ML estimates for known or invented materials:

[ML-r²SCAN+rVV10 with HSE06 band edges] Na2Ga2Te3Se in P21, interstitial Cu, in the growth that favours it most (remark: further charges may be stable): defect formation energy with E_F halfway between the VBM and CBM = 1.0 eV
[ML-PBEsol + SOC] Cr₃CuTeS₄ in P6₃/mmc: electron-phonon resistivity at 300 K = 114 μΩ·cm